The room-temperature ML-estimated static relative permittivity for Ca3BRhO6 is approximately 4.4. The room-temperature ML-estimated point of fusion for RuO3 is approximately 1099 K.